According to ML-r2SCAN+rVV10 with HSE06 band edges, Te vacancy in PtN2Te2 (C2) (remark: further charges may be stable) has a charge-state transition level (0/-) referenced to the VBM of 0.75 eV.
At the ML-DFT-HSE06 level, a Mo vacancy (VMo) in MoSeS (P-6m2) (remark: further charges may be stable) shows a charge-state transition level (0/-) referenced to the VBM of 0.71 eV.
According to ML-DD-RSH-CAM, an O vacancy (VO) in K5H3S5O14 (C2/m) (remark: further charges may be stable) has a charge-state transition level (0/-) referenced to the VBM of 6.81 eV.
At the ML-r2SCAN with HSE06 band edges level, Nb on the Ta site (NbTa) in Ta2Sr4O9 (P63/m) (remark: further charges may be stable) shows a charge-state transition level (0/-) referenced to the VBM of 5.04 eV.
At the ML-DD-RSH-CAM level, a F interstitial (F_i) in TlMg4K6F17 (R-3c) (remark: further charges may be stable) shows a charge-state transition level (0/-) referenced to the VBM of 4.94 eV.
At the ML-r2SCAN with HSE06 band edges level, N on Te's site in K2TeO3 (P-3) (remark: further charges may be stable) shows a charge-state transition level (0/-) referenced to the VBM of 2.71 eV.
According to ML-r2SCAN with HSE06 band edges, Li on the Cd site (LiCd) in Sn3Cd10Tl2Sb2O24 (Pbam) (remark: further charges may be stable) has a charge-state transition level (0/-) referenced to the VBM of 0.68 eV.
At the ML-DFT-HSE06 level, N on the S site (NS) in MgAgPS4 (Pna21) (remark: further charges may be stable) shows a charge-state transition level (0/-) referenced to the VBM of 0.74 eV.
At the ML-DD-RSH-CAM level, Si on the B site (SiB) in NbCsB2O6 (Pmn21) (remark: further charges may be stable) shows a charge-state transition level (0/-) referenced to the VBM of 5.72 eV.
At the ML-r2SCAN with HSE06 band edges level, Co on the Mg site (CoMg) in MgGeP2 (Pna21) (remark: further charges may be stable) shows a charge-state transition level (0/-) referenced to the VBM of 1.54 eV.
At the ML-r2SCAN+rVV10 with HSE06 band edges level, a Si-on-Sb antisite defect (SiSb) in chalcopyrite MgSiSb2 (remark: further charges may be stable) shows a charge-state transition level (0/-) referenced to the VBM of 0.22 eV.
According to ML-r2SCAN with HSE06 band edges, N on O's site in SiP2O7 (P63/m) (remark: further charges may be stable) has a charge-state transition level (0/-) referenced to the VBM of 2.70 eV.
At the ML-r2SCAN with HSE06 band edges level, S on the F site (SF) in YCaF5 (C2/c) (remark: further charges may be stable) shows a charge-state transition level (0/-) referenced to the VBM of 4.50 eV.
According to ML-r2SCAN with HSE06 band edges, N on O's site in Ca5Y2O8 (C2/m) (remark: further charges may be stable) has a charge-state transition level (0/-) referenced to the VBM of 2.37 eV.
At the ML-r2SCAN with HSE06 band edges level, Mg on the Al site (MgAl) in AlZnLa3S7 (P63) (remark: further charges may be stable) shows a charge-state transition level (0/-) referenced to the VBM of 0.38 eV.
At the ML-DFT-HSE06 level, N on the O site (NO) in leiteite ZnAs2O4 (remark: further charges may be stable) shows a charge-state transition level (0/-) referenced to the VBM of 1.73 eV.
According to ML-r2SCAN+rVV10 with HSE06 band edges, As on In's site in InAl2As3 (P-4m2) (remark: further charges may be stable) has a charge-state transition level (0/-) referenced to the VBM of 1.83 eV.
At the ML-r2SCAN with HSE06 band edges level, C on the O site (CO) in W2ScAgO8 (P2/c) (remark: further charges may be stable) shows a charge-state transition level (0/-) referenced to the VBM of 1.54 eV.
At the ML-DFT-HSE06 level, F on the O site (FO) in Ga2SrO4 (P21/c) (remark: further charges may be stable) shows a charge-state transition level (0/-) referenced to the VBM of 3.97 eV.
At the ML-r2SCAN with HSE06 band edges level, S on the P site (SP) in AlGaP2 (R3m) (remark: further charges may be stable) shows a charge-state transition level (0/-) referenced to the VBM of 2.35 eV.
At the ML-r2SCAN with HSE06 band edges level, Ge on the Tl site (GeTl) in TlHCS2 (Pnna) (remark: further charges may be stable) shows a charge-state transition level (0/-) referenced to the VBM of 1.74 eV.
At the ML-DFT-HSE06 level, O on Sb's site in Sr4Sb2O (I4/mmm) (remark: further charges may be stable) shows a charge-state transition level (0/-) referenced to the VBM of 1.59 eV.
According to ML-DD-RSH-CAM, F on the O site (FO) in C12H12CuN2O7S (P-1) (remark: further charges may be stable) has a charge-state transition level (0/-) referenced to the VBM of 4.68 eV.
According to ML-r2SCAN+rVV10 with HSE06 band edges, an O vacancy (VO) in Ca3SiO6 (C2/c) (remark: further charges may be stable) has a charge-state transition level (0/-) referenced to the VBM of 3.51 eV.